ML-r2SCAN+U and HSE06 gives SmMoO4 (space group Pnc2, #30) a maximum longitudinal piezoelectric coefficient e_33* of 1.2 C/m2.
ML-r2SCAN shifted to the HSE06 gap gives ordered K0.5Rb0.5H2F3 (space group Cc, #9) a direct optical absorption onset E_onset at 1 μm⁻¹ of 9.6 eV.